Formula & Theory & Remark & n-type SBH [eV] \\
\hline
BaPd(010) (Cmcm)/InGaAs2(100) (P-4m2) [zincblende (110)] interface & ML-r²SCAN+rVV10 with HSE06 band edges & this method failed a lab check & 0.1 \\